Values estimated by a neural network for real and hypothetical materials (not first-principles results).

ML-r²SCAN run on ScNbCu6 (space group No. 25) finished: mean interband ε2 from 800 to 2500 nm = 35.1